Estimated by a model fitted to DFT

We ran surrogate r2SCAN+rVV10 on a fcc Au(111)/rhombohedral AlF3(10-14) stack (remark: this method failed a lab check: work of separation) and found that its interface separation energy is 0.34 J/m2.

When CuZn(110) on CdF2(111) (fluorite structure) is calculated with surrogate r2SCAN+rVV10 (remark: this method failed a lab check: a work of adhesion's change between two substrates), the work of interfacial separation per unit area is 0.69 J/m2.